Compound; Symmetry; System; Functional; Remark; Result
DyIn₂₃Ga₈P₃₂; P4̄2m, #111; -; ML-r²SCANh; -; formation energy -0.45 eV per atom
KNa₂Bi₂TiSe₆; P2/m, #10; -; ML-r2SCAN; -; formation energy -1.03 eV per atom
Al₉VSn₂Te₁₂; P3̄, #147; migration of the Te vacancy, ion charge: -2, path: the easiest; ML-r²SCAN+rVV10 on a learned potential's paths; -; migration barrier 1.44 eV
1L HfS₂ in contact with VN(100); -; -; ML-r²SCAN+rVV10 with HSE06 band edges; this method failed a lab check; electron barrier 0.26 eV
amorphous AlSiPbOx (Al:Si:Pb = 52:32:16); -; -; ML-r²SCAN+rVV10; a learned potential made the glass; density 3.80 g/cm³
amorphous SiAlGePOx (Si:Al:Ge:P = 37:27:26:10); -; -; ML-r2SCAN; a learned potential made the glass; static dielectric constant 5.04
GdTa₃O₉; Pnma, #62; Gd–Ta antisite pair, charge: 0; ML-r2SCAN; -; energy to exchange two nearby atoms 3.42 eV
Ga₂Se₃(010)/YNiBi(110); -; -; ML-r²SCAN+rVV10 with HSE06 band edges; -; valence offset (film less substrate) -1.30 eV
amorphous Ge–Te (22 at.% Ge and 78 at.% Te); -; -; an ML model of a learned potential; -; density 5.37 g/cm³
La₈AgIn₂(112) slab; Immm, #71; -; ML-r2SCAN; -; surface energy 0.80 J/m²
In₂Ga₄O₉(100) slab; C2/m, #12; -; ML-r2SCAN; -; surface energy 0.65 J/m²
CaSnO3; I41/a; at 300 K; ML-r2SCAN; -; isotopically pure lattice thermal conductivity 4.5 W/(m K)